NaSnO5P (C2/c) by ML-hybrid DFT (HSE06) -> predicted Eg 5.11 eV
ZnCd2Te3 (Cc) by an ML model of an optimally tuned hybrid with spin-orbit coupling -> predicted Eg 1.85 eV
GaInMgO4 (Cmcm) by ML-hybrid DFT (HSE06) -> predicted Eg 3.26 eV
Cs3GeP2S6 (Amm2) by ML-GW (G₀W₀@r2SCAN) -> predicted Eg 3.74 eV
MnBe4O5 (Pmn2_1) by ML-hybrid DFT (HSE06) -> predicted Eg 4.68 eV
ZnSr2SeO6 (I4/m) by ML-hybrid DFT (HSE06) -> predicted Eg 2.58 eV
Bi14B3AsWO30 (P2_1/c) by ML-hybrid DFT (HSE06) -> predicted Eg 3.32 eV
V2TiUO10 (Fddd) by ML-DD-r2SCANH with spin-orbit coupling -> predicted Eg 4.49 eV
C4H10Cl2GaN (P21/c) by ML-hybrid DFT (HSE06) -> predicted Eg 6.46 eV
Lu4Y4Te3Se3 (C2/m) by ML-hybrid DFT (HSE06) -> predicted Eg 0.00 eV
Ru3Ni4ZrY4O17 (Im-3m) by ML-hybrid DFT (HSE06) -> predicted Eg 1.23 eV
Ba3SO4F4 (Pmma) by ML-hybrid DFT (HSE06) -> predicted Eg 7.20 eV
In2Sb2P3 (R-3m) by ML-HSE06 with spin-orbit coupling -> predicted Eg 0.00 eV
ZnBaSb2O5 (P1) by ML-hybrid DFT (HSE06) -> predicted Eg 3.35 eV
Nb6Ti7Rb2O30 (P3) by ML-hybrid DFT (HSE06) -> predicted Eg 4.09 eV
Y2Ca2Se5 (R-3m) by ML-HSE06+D3 -> predicted Eg 2.50 eV